Estimated by a model fitted to DFT

| compound | space group | system | theory | binding energy associated with v_O(+1) + Fe_i(0) → v_O–Fe_i(+1) [eV] |
|---|---|---|---|---|
| monoclinic HfO2 | P21/c | complex of an oxygen vacancy and an iron atom at an interstitial site | ML-predicted HSE06 | 1.01 |